Machine-learning estimates, not calculations

A nearest-neighbor pair of interstitial carbon and a Li_Hf substitution in baddeleyite-type HfO2 was studied in ML-estimated HSE06, where its binding energy (positive if they attract) (Li_Hf(-1) + C_i(+4) → Li_Hf–C_i(+3)) equals 3.13 eV.

A single Ge atom replacing C immediately neighbouring the F_Si substitutional defect in 3C-SiC was studied in estimated HSE06 (remark: shallow levels aren't counted), where its transition level above valence band (+3/+2) equals 0.3 eV.

Within ML-estimated HSE06, Be replacing a Ga atom paired with a Ga interstitial in wurtzite GaN is found to have a binding energy of the pair in charge state 0 of 2.3 eV.

Within ML-predicted HSE06, F on Si's site next to interstitial H in c-Si (remark: shallow levels aren't counted) is found to have a ε(+1/0) referenced to the valence band edge of 0.64 eV.

Within ML-HSE06, Fe on Al's site next to a vacancy of Al in corundum (Al2O3) is found to have a complex binding energy, Fe_Al(+1) + v_Al(0) → Fe_Al–v_Al(+1) of 0.88 eV.

Within estimated HSE06, vacancy-mediated calcium diffusion in ZrO2 in P21/c (monoclinic, on Zr's site, paired with a vacancy of Zr, charge -6) is found to have a long-range migration barrier of 2.57 eV.

Within ML-HSE06, Si on As's site next to interstitial Mn in zinc-blende GaAs is found to have a charge-neutral pair binding energy of 1.47 eV.

Ti(i) in charge state +3 in InP in F-43m (zinc-blende) was studied in ML-r2SCAN, where its rate-limiting migration barrier equals 1.64 eV.

Within ML-estimated HSE06, a nearest-neighbor pair of substitutional Si on the Zr sublattice and a Sc atom occupying a Hf site in HfZrO4 in Pc (an ordered alloy) is found to have a reaction energy gain for Sc_Hf(-1) + Si_Zr(-1) → Sc_Hf–Si_Zr(-2) of 0.06 eV.